Approximate values from a learned model for known or invented materials.

calcium iridium oxide Ca₃IrO₆ in #14 by ML-r2SCAN+rVV10 -> largest atomic moment 1.19 μB
copper rhenium fluoride Cu₂ReF₆ in #34 by ML-r2SCAN+rVV10 -> largest atomic moment 1.34 μB
Sr₂Mn₂SiO₇ in #4 by ML-r2SCAN+U -> largest atomic moment 3.37 μB
Y5Mn2Ni2Ge2O16 in Cm by ML-r2SCAN+U -> largest atomic moment 3.81 μB